ML estimates for real and hypothetical materials

the interface of ZnTe with In0.375Al0.625As0.5Sb0.5, (110) orientation, at the in-plane lattice constant of In0.5625Ga0.4375As was studied in ML-HSE06+SOC (remark: this method failed a lab check), where its valence band discontinuity ΔEv (positive if higher in ZnTe) equals -0.24 eV.
tetragonal Be2SnSiAs4 (#82) (carriers: both) was studied in ML-HSE06 with spin-orbit coupling where it matters, where its average electron effective mass equals 0.35 m₀.
cubic LiBiS2 (#227) was studied in ML-r²SCAN+D4, where its compression modulus equals 48.9 GPa.
the VSb2–Ge(001) interface was studied in ML-r²SCAN with HSE06 band edges (remark: this method failed a lab check), where its electron Schottky barrier equals 0.64 eV.
Within ML-r2SCAN, Zr3In on β-Ga2O3(-201) is found to have an interfacial energy per unit area (γ_int) of -4.46 J/m2.
amorphous silicon-boron-nitrogen-oxygen (27 at.% Si, 55 at.% B, 10 at.% N and 8 at.% O, 2.638 g/cc) was studied in ML-r²SCAN+rVV10 (remark: a learned potential made the glass), where its elastic modulus (E) equals 224 GPa.
the orthorhombic YAg2Ge (111) surface (#63) was studied in an ML model of the study of adsorption in HSE06+D4 (starting from r²SCAN's structures), where its E_ads(O) from HSE06+D4 equals -1.16 eV.
Within ML-r2SCAN, dilute-limit Cr incorporation in cubic Mn (#217) is found to have an enthalpy of dissolution of the solute from its elemental form of -0.16 eV.
Ba10La2Y3Te15 (I4mm) was studied in ML-HSE06, where its predicted energy band gap equals 0.00 eV.
Within ML-HSE06 with spin-orbit coupling, monoclinic YSb3O6 (#11) is found to have a predicted energy band gap of 2.85 eV.
Within ML-r2SCAN, tetragonal Ba2Ni4Zn3Sb (#115) is found to have a predicted energy band gap of 0.00 eV.
amorphous gallium-germanium-arsenic-tellurium-sulfur (7 at.% Ga, 18 at.% Ge, 25 at.% As, 13 at.% Te and 37 at.% S) was studied in ML-HSE06 (remark: a learned potential made the glass), where its predicted band gap excluding tail states equals 1.95 eV.